Surrogate-model predictions

3C-SiC, +1 state of Nb substituting C and migrating via a C vacancy
functional: ML-predicted r2SCAN
migration enthalpy: 6.17 eV

α-GaN, complex of a Ba_Ga substitution and carbon on the nitrogen site
functional: ML-HSE06
neutral-state association energy: 1.04 eV